Properties predicted by machine learning (not first-principles results).

Compound & Symmetry & Case & Functional & Remark & Result \\
\hline
glassy 42.4Sc$_2$O$_3$–27.1Ta$_2$O$_5$–15.3SiO$_2$–15.3HfO$_2$ (mol%) & - & - & ML-r²SCAN+rVV10 & a learned potential made the glass & formation energy -3.44 eV/atom \\
chromium niobate & #109 & - & ML-r²SCAN+U and HSE06 & - & electronic permittivity 5.44 \\
monolayer WSi$_2$N$_4$ supported on Cu (100) & - & - & ML-r²SCAN+rVV10 with HSE06 band edges & this method failed a lab check & electron barrier 0.69 eV \\
C$_3$H$_8$INO$_2$ & #14 & - & ML-r2SCAN & - & electronic permittivity by r2SCAN 2.72 \\
monolayer MoSSe (S side down) supported on TiS$_2$ & - & - & ML-r²SCAN+rVV10 with HSE06 band edges & this method failed a lab check & electron barrier 1.40 eV \\
Al$_2$Zn$_3$Te$_3$Se$_3$ & #63 & absolute temperature 300 K & ML-r2SCAN & - & isotopically pure lattice thermal conductivity 4.6 W/(m K) \\
PbSnO$_3$/La$_{0.5}$Bi$_{0.5}$ScO$_3$ heterojunction on BaTiO$_3$(001) & - & - & an ML model of a dielectric-dependent hybrid+SOC & this method failed a lab check & electron barrier from the first layer into the second 0.96 eV \\
amorphous Sn56In30W7Ge7 oxide & - & - & ML-r²SCAN with HSE06's shift & a learned potential made the glass; this method failed a lab check & predicted Tauc gap 2.71 eV \\
NaNd(WSe4)2 & P-1 & at 300 K & ML-r2SCAN & - & isotopically pure lattice thermal conductivity 0.68 W/(m K) \\
Tl$_2$RuO$_3$(OH)$_2$ & #19 & - & ML-r2SCAN & - & predicted band gap 1.44 eV \\
chalcopyrite cadmium silicon phosphide & - & substitutional Ag on the Cd site (AgCd) & ML-HSE06 & further charges may be stable & transition level above valence band (0/-1) 0.27 eV \\
CuPd(110) on LiGaO2(010) (β-NaFeO2 structure) & - & - & ML-r²SCAN+rVV10 with HSE06 band edges & - & electron barrier 1.99 eV \\
BaGa$_2$Sb$_2$O$_7$ & #1 & neutral vacancy on the Sb sublattice (VSb), Sb-rich & ML-r2SCAN & - & formation energy 5.27 eV \\
Zr$_3$N$_2$ & #12 & neutral vacancy on the N sublattice (VN), N-rich & ML-r2SCAN & - & formation energy 3.96 eV \\
amorphous As19Ge19S62 & - & - & ML-r²SCAN with HSE06's shift & a learned potential made the glass; this method failed a lab check & predicted Tauc gap 2.29 eV \\
Co2PaUO8 & Cm & - & ML-HSE06 & - & predicted band gap 2.20 eV \\
hexagonal Ti$_2$GaC (0001)/hexagonal BeO (10$\bar{1}$0) interface & - & - & ML-r²SCAN+rVV10 with HSE06 band edges & this method failed a lab check & electron barrier 4.53 eV \\
calcium phosphide & #122 & - & ML-r²SCAN+rVV10 & - & mean lattice thermal conductivity with one isotope of each element at 300 K by the Boltzmann equation in r2SCAN 2.51 W/(m K) \\
As$_3$GaN & #63 & - & ML-r2SCAN & - & bulk modulus 43.2 GPa \\
MgRh3Ga2 & P-3m1 & (01-12) surface & an ML model of the study of adsorption in HSE06 (starting from r²SCAN's structures) & - & adsorption energy of H by HSE06 -0.69 eV \\
La$_2$YZr$_3$Sb$_3$ & #139 & - & ML-PBEsol & - & bulk modulus 80 GPa \\
SeGe19Si12 & I-43m & (100) surface & ML-r2SCAN & - & ionization energy 4.92 eV \\
Sc$_4$Pt$_2$CuAu & #166 & - & ML-r2SCAN & - & formation energy -0.96 eV/atom \\
Cs$_2$TcBr$_6$ & #225 & - & ML-r²SCAN+rVV10 & - & hole mass 2.53 m_e \\
Mo$_3$WAl$_2$O & #227 & (3 1 0) surface & ML-r2SCAN & - & adsorption energy of H by r2SCAN -1.01 eV \\
monolayer MoS$_2$ supported on Mg (0001) & - & - & ML-r²SCAN+rVV10 & - & unrelaxed work of separation 0.64 J/m² \\
La$_3$Zr$_2$Ta$_3$Al$_9$Si$_7$ & #62 & - & ML-HSE06 & - & predicted band gap 0.00 eV \\
Ba$_3$Hf$_3$O$_6$(BO$_3$)$_2$ & #189 & (10$\bar{1}$0) surface & ML-r2SCAN & - & surface energy 1.20 J/m2 \\
CuPd(110) on Li3PO4(010) (lithiophosphate structure) & - & - & ML-r²SCAN+rVV10 with HSE06 band edges & - & electron barrier 4.63 eV \\
Ca2MnRh3Ge4 & Cm & - & ML-r2SCAN & - & predicted band gap 0.00 eV \\
Cs2Ca2I3Cl3 & Pm-3m & - & ML-r²SCAN+rVV10 & - & mean electron effective mass 0.55 m_e \\